| crystal | theory | remark | Schottky barrier to the conduction band [eV] |
|---|---|---|---|
| Tl(10-10) contact to 1L h-BN | ML-r2SCAN+rVV10 with HSE06 band edges | this method failed a lab check | 2.29 |
| Cu(100) contact to 1L MoSi2N4 | ML-r2SCAN+rVV10 with HSE06 band edges | this method failed a lab check | 0.13 |